# Surrogate-model predictions for materials that may not exist

Compound & Space group & Method & Remark & Highest optical phonon frequency at Γ [cm⁻¹] \\
\hline
AgZnInSe$_{3}$ & Cm & ML-r2SCAN+rVV10 & without LO-TO splitting & 232 \\
CaPdO2 & Cmcm & ML-DFT-r2SCAN & without LO-TO splitting & 588 \\
Ag$_{3}$ZnO$_{2}$ & P2$_{1}$/m & ML-DFT-r2SCAN & without LO-TO splitting & 514 \\
Bi$_{2}$In$_{4}$O$_{9}$ & Pbam & ML-DFT-r2SCAN & without LO-TO splitting & 718 \\
Sc2As & P4/nmm & ML-DFT-r2SCAN & without LO-TO splitting & 288 \\
K$_{3}$Cu$_{2}$HP$_{4}$O$_{14}$ & P$\bar{1}$ & ML-r2SCANh & without LO-TO splitting & 1758 \\
CuAgMoSeO$_{6}$ & P$\bar{1}$ & ML-DFT-r2SCAN & without LO-TO splitting & 901 \\
La$_{2}$CrO$_{5}$ & Pnma & ML-r2SCAN+U & without LO-TO splitting & 815 \\
BaSrLa2Sb2O10 & P212121 & ML-DFT-HSE06 & without LO-TO splitting & 749 \\
Ta$_{5}$Sn$_{9}$Pb & Cm & ML-DFT-r2SCAN & without LO-TO splitting & 224 \\
Zr$_{6}$CoSc$_{2}$ & P$\bar{6}$2m & ML-DFT-r2SCAN & without LO-TO splitting & 205 \\
SnTa2Se4 & C2/m & ML-DFT-r2SCAN & without LO-TO splitting & 249 \\
CdHgS$_{2}$ & P$\bar{4}$m2 & ML-DFT-r2SCAN & without LO-TO splitting & 272 \\
Na$_{28}$NbP$_{3}$O$_{24}$ & P2$_{1}$/m & ML-DFT-HSE06 & without LO-TO splitting & 969 \\
Cs$_{2}$MnCl$_{6}$ & Fm$\bar{3}$m & ML-r2SCAN+rVV10 & without LO-TO splitting & 332 \\
MgFeAlO$_{4}$ & P$\bar{1}$ & ML-r2SCAN+U & without LO-TO splitting & 748 \\
RbSr$_{2}$Ca$_{2}$AgF$_{10}$ & C2 & ML-DFT-r2SCAN & without LO-TO splitting & 411 \\
Mg5Ga2O6 & P61 & ML-DFT-r2SCAN & without LO-TO splitting & 701 \\
TlIO$_{4}$ & I4$_{1}$/a & ML-DFT-r2SCAN & without LO-TO splitting & 816 \\
K2U3O8(TeO3)2 & P-1 & ML-DFT-r2SCAN & without LO-TO splitting & 876 \\
KCuFe$_{2}$O$_{4}$ & P$\bar{6}$m2 & ML-r2SCAN+U & without LO-TO splitting & 688 \\
Sc$_{2}$B & P6$_{3}$/mmc & ML-DFT-r2SCAN & without LO-TO splitting & 485 \\
LaEuMo$_{3}$O$_{12}$ & Cm & ML-DFT-r2SCAN & without LO-TO splitting & 962 \\
Sr$_{3}$NiO$_{4}$ & R3c & ML-DFT-r2SCAN & without LO-TO splitting & 581 \\